Surrogate-model predictions for known or invented materials (not simulated directly):

[ML-HSE06] amorphous Si84Y16 oxynitride with 10% N (remark: a learned potential made the glass): estimated gap with tail states = 5.1 eV
[ML-r2SCAN] Si₀.₇Al₀.₁₉Y₀.₁₁OxNy glass (N/(N+O) = 0.25) (remark: a learned potential made the glass): estimated gap with tail states = 3.7 eV
[ML-r2SCAN] amorphous Si72Ta11Mg11La6 oxide (remark: a learned potential made the glass): estimated gap with tail states = 4.0 eV
[ML-r2SCAN] amorphous Si73Mg20Ti7 oxynitride with 25% N (remark: a learned potential made the glass): estimated gap with tail states = 2.3 eV
[ML-HSE06] Al₂O₃-Ta₂O₅-SiO₂ glass (33 mol% Ta₂O₅ and 26.1 mol% SiO₂, balance Al₂O₃) (remark: a learned potential made the glass): estimated gap with tail states = 4.9 eV
[ML-HSE06] Te₈₁Si₁₁Sb₈ glass (remark: a learned potential made the glass): estimated gap without tail states = 1.3 eV
[ML-r²SCAN+D3] amorphous Sb21Ge26Se28Te25 (remark: a learned potential made the glass): estimated gap without tail states = 1.1 eV
[ML-r2SCAN] amorphous Sc71Si29 oxynitride with 36% N (remark: a learned potential made the glass): estimated gap with tail states = 3.0 eV